Read every value below as a machine-learned estimate of what the stated method would give, not as a calculation or measurement. Some random noise has been added.

If ML-r2SCAN is used for an interface between C49-TiSi2 and Ge(001) containing substitutional B on the Ge site (remark: an idealized interface), the resulting segregation energy (energy change on moving the dopant from inside the semiconductor to its most stable interface site) is -0.35 eV.
For a single As atom replacing Si at the buried interface of ScP-covered Si(001) (remark: an idealized interface), the segregation energy per dopant atom expected from ML-r2SCAN is -0.3 eV.
If ML-r2SCAN is used for a single Te atom replacing Si sitting between the CaSi film and the SiGe(001) surface (remark: an idealized interface), the resulting segregation energy (energy change on moving the dopant from inside the semiconductor to its most stable interface site) is -3.0 eV.
Question: For substitutional Bi sitting between the amorphous Ga2O3 film and the Si3Ge(001) surface (remark: an idealized interface; a learned potential made the glass), what is the bulk-to-interface transfer energy (dopant energy at the best interface site minus that in the semiconductor) in ML-r2SCAN? Answer: about -0.9 eV.
In the case of As occupying one Si site at the buried interface of K-covered Si(001) (remark: an idealized interface), the minimum segregation energy (interface minus semiconductor interior, at the most favourable site) from ML-r2SCAN is -1.5 eV.
With the ML-r2SCAN functional, the solute segregation energy (energy with the dopant at its preferred interface site less that with it in the semiconductor) for a single N atom replacing Si at the buried interface of amorphous HfTiO4-covered Si(001) (remark: an idealized interface; a learned potential made the glass) works out to -1.9 eV.
Q: What is the ML-r2SCAN segregation energy (dopant energy at the best interface site minus that inside the semiconductor) for an extra Ag atom between lattice sites located at the Ge(111)/Bi boundary (remark: an idealized interface)? A: about -1.8 eV.
Result for BeAu (relaxed from COD 1510595) on Si(111) with one Sc atom in an interstitial position at the interface (remark: an idealized interface), ML-r2SCAN level, segregation energy (energy change on moving the dopant from inside the semiconductor to its most stable interface site): -1.6 eV.
According to ML-r2SCAN, the segregation energy (minimum dopant energy over interface sites minus its energy within the semiconductor) for P at a site normally held by Ge at the MoSi2/Ge(001) interface (remark: an idealized interface) equals -1.8 eV.
Note that the ML-r2SCAN solute segregation energy (energy with the dopant at its preferred interface site less that with it in the semiconductor) for the Ni_i defect at the interface of TiPdGe on Si(001) (remark: an idealized interface) is -1.06 eV.
Using ML-r2SCAN, we find that the interface segregation energy (referenced to the dopant inside the semiconductor, negative if the best interface site attracts it) for an interface between amorphous Si0.9Ge0.1O2 and Si(001) containing the Mn interstitial (remark: an idealized interface; a learned potential made the glass) is -1.3 eV.
What does ML-r2SCAN give for the best-site segregation energy (interface minus semiconductor interior) of a single C atom replacing Si at the TiN (rock salt)/Si(001) interface (remark: an idealized interface)? -0.5 eV.
The interface segregation energy obtained with ML-r2SCAN for an extra Au atom between lattice sites at the interface that Ge(111) forms with La5Si3 (remark: an idealized interface) is -3.2 eV.
The value we adopt for the ML-r2SCAN best-site segregation energy of an interface between ScSi and SiGe(001) containing a single Mn interstitial (remark: an idealized interface) is -2.8 eV.
Based on ML-r2SCAN, the interface segregation energy (referenced to the dopant inside the semiconductor, negative if the best interface site attracts it) for one N atom in place of a host Si atom at the interface that Si(001) forms with YIn3 (remark: an idealized interface) is estimated at about -2.35 eV.
Modelling an extra Ni atom between lattice sites at the Si(001) face beneath a layer of amorphous Y0.8Al0.2O1.5 (remark: an idealized interface; a learned potential made the glass) with ML-r2SCAN, one finds that the segregation energy (negative when the best interface site is more stable than a site inside the semiconductor) is 0.3 eV.
